Estimated by a model fitted to DFT

| Compound | Functional | Remark | Work of separation [J/m²] |
|---|---|---|---|
| orthorhombic CsS (010)/cubic Be2C (111) interface | ML-predicted r2SCAN+rVV10 | - | 0.4 |
| rhombohedral Bi2Te3 (0001)/rhombohedral YOF (01-12) interface | ML-predicted r2SCAN+rVV10 | - | 0.3 |
| Pbam Y4C5(110) on P63mc Ru7B3(10-10) | ML-predicted r2SCAN+rVV10 | - | 3.4 |
| tetragonal MgGeAs2 (100)/monoclinic YNbO4 (010) interface | ML-predicted r2SCAN+rVV10 | - | 0.6 |
| hexagonal CdS (0001)B/rhombohedral KLaTe2 (0001) interface | ML-predicted r2SCAN+rVV10 | - | 0.7 |
| hexagonal NiSb (10-10)/orthorhombic MgNb2O6 (100) interface | ML-predicted r2SCAN+rVV10 | this method failed a lab check: work of separation | 0.6 |
| Ibam Ti6Ge5(010) on Pnma CaSnO3(010) | ML-predicted r2SCAN+rVV10 | this method failed a lab check: work of separation | 2.8 |
| orthorhombic IrSi (010)/rhombohedral Ca2Pt3O8 (0001) interface | ML-predicted r2SCAN+rVV10 | this method failed a lab check: work of separation | 0.7 |
| monoclinic InNbO4 (110)/tetragonal Ba4As2O (001) interface | ML-predicted r2SCAN+rVV10 | - | 1.7 |
| trigonal HfTe2 (0001)/monoclinic PrNbO4 (22-1) interface | ML-predicted r2SCAN+rVV10 | this method failed a lab check: work of separation | 0.4 |
| Sb (0001)/TiO2 (100) (rutile type) | ML-predicted r2SCAN+rVV10 | this method failed a lab check: a work of adhesion's change between two substrates | 0.3 |
| cubic Sc3InN (100)/rhombohedral Bi2Te2S (0001) interface | ML-predicted r2SCAN+rVV10 | this method failed a lab check: work of separation | 1.8 |
| tetragonal NbRu (101)/tetragonal BaWO4 (101) interface | ML-predicted r2SCAN+rVV10 | this method failed a lab check: work of separation | 1 |
| cubic YAg (100)/hexagonal ScTe (10-11) interface | ML-predicted r2SCAN+rVV10 | - | 1.7 |
| orthorhombic CoB (210)/orthorhombic Ir2Si (001) interface | ML-predicted r2SCAN+rVV10 | - | 3.8 |
| Al (111)/rutile-structured MgF2 (100) | ML-predicted r2SCAN+rVV10 | this method failed a lab check: a work of adhesion's change between two substrates | 0.2 |
| cubic Cu (110)/cubic Pd (111) interface | ML-predicted r2SCAN+rVV10 | - | 3.5 |
| hexagonal Tl (10-10)/orthorhombic MoP2 (010) interface | ML-predicted r2SCAN+rVV10 | - | 1.1 |
| hexagonal V2GaC (0001)/cubic InSb (110) interface | ML-predicted r2SCAN+rVV10 | this method failed a lab check: work of separation | 2.5 |
| cubic TlBr (100)/cubic RbI (100) interface | ML-predicted r2SCAN+rVV10 | - | 0.2 |
| cubic Co2MnSn (100)/cubic Li2AgSb (100) interface | ML-predicted r2SCAN+rVV10 | this method failed a lab check: work of separation | 2.3 |
| tetragonal VNi3 (112)/trigonal Ge2Sb2Te5 (0001) interface | ML-predicted r2SCAN+rVV10 | this method failed a lab check: work of separation | 1.8 |
| Al(001) on Sn-ended Zr2SnC(0001) (211 MAX structure) | ML-predicted r2SCAN+rVV10 | this method has passed no lab check, and failed one on pairs that react | 2 |
| tetragonal MnPt (110)/cubic GaSb (110) interface | ML-predicted r2SCAN+rVV10 | this method failed a lab check: work of separation | 2 |